Approximate values from a learned model for possibly hypothetical materials (not first-principles results):

| compound | symmetry | theory | imaginary part of the interband dielectric function at 1.5 eV |
|---|---|---|---|
| Pd8In2P | P4/mmm | ML-r²SCAN | 40.4 |